Ba$_2$Ga$_{15}$Sn$_9$As$_{21}$Rh$_{28}$ [No. 115] / ML-DFT (r2SCAN) / elastic stiffness C13: 98 GPa
ordered Hf$_{0.5}$Ti$_{0.5}$O$_2$ [No. 119] / ML-DFT (r2SCAN) / elastic stiffness C13: 135 GPa
LaZr2Fe9 [R-3m] / ML-DFT (r2SCAN) / elastic stiffness C13: 79 GPa
Pd$_9$Mn$_3$Rh$_2$P$_7$ [No. 174] / ML-DFT (r2SCAN) / elastic stiffness C13: 130 GPa
Bi$_6$V$_3$Y$_6$Sr$_2$P$_3$ [No. 38] / ML-DFT (r2SCAN) / elastic stiffness C13: 33 GPa
Ru$_8$Mg$_3$Ca$_3$ [No. 71] / ML-DFT (r2SCAN) / elastic stiffness C13: 66 GPa
In$_6$Nb$_{10}$N [No. 162] / ML-DFT (r2SCAN) / elastic stiffness C13: 92 GPa
Ga$_4$Na [No. 127] / ML-DFT (r2SCAN) / elastic stiffness C13: 27 GPa
VMg$_2$S$_4$ [No. 8] / ML-DFT (r2SCAN) / elastic stiffness C13: 43 GPa
FeAgP2 [R-3m] / ML-DFT (r2SCAN) / elastic stiffness C13: 55 GPa
HfAgSr$_2$S$_5$ [No. 36] / ML-DFT (r2SCAN) / elastic stiffness C13: 35 GPa
MgNa$_2$SiS$_4$ [No. 55] / ML-r2SCAN+rVV10 / elastic stiffness C13: 23 GPa